Within ML-r2SCAN+rVV10, quasi-harmonic to first order, BaGe2S3 (R3m) is found to have a r2SCAN-calculated average linear thermal expansivity at T = 300 K of 14.9 ×10⁻⁶ K⁻¹.
The (21-30) surface of Ti2OSe2 (P63/m) was studied in ML-r²SCAN, where its E_vac − EF equals 4.72 eV.
monoclinic V2InNiO8 (P21/c) was studied in ML-r2SCAN+U, where its B0 equals 105 GPa.
Within ML-r2SCAN with HSE06 band edges, the Os_i defect in monoclinic OsO(PO4) (C2/c) (remark: further charges may be stable) is found to have a (+/0) CTL above the VBM of 1.53 eV.
Within ML-HSE06, a (100) slab of tetragonal SnO2 (P42/nmc) (from the bulk band edges) is found to have an ionization energy of 8.98 eV.
a-Ge29Sn12Se19Te40 was studied in ML-r2SCAN with HSE06's shift (remark: a learned potential made the glass; this method failed a lab check), where its estimated optical band gap Eg from the Tauc plot equals 0.53 eV.
NiO2 (R-3m) was studied in ML-r2SCAN+U and r2SCAN+U+rVV10, where its static εr equals 12.0.
amorphous In69Sn24Al7 oxide was studied in ML-r²SCAN (remark: a learned potential made the glass), where its dielectric constant κ (static) equals 15.5.